La₆As₃SSe₂ (space group #12) was studied in ML-r²SCAN+rVV10, where its D(EF) with spin-orbit interaction equals 0.374 per eV per atom.
Within ML-r2SCAN meta-GGA, La₅Pt₂Zn (space group #140) is found to have a C44 of 12.2 GPa.
Within ML-r²SCAN+rVV10, AgNa₂TaSe₄ (space group #111) is found to have a C11 of 27 GPa.
Within ML-r²SCAN shifted to the HSE06 gap, Tl2Pb2PtO6 (space group C2/m) is found to have a predicted absorption threshold measured from the band-gap energy of 0.566 eV.